Task: estimate the ML-r²SCAN result for SrMg2Al (P-62m).
Answer: interband ε2 (1.25 eV) 30.3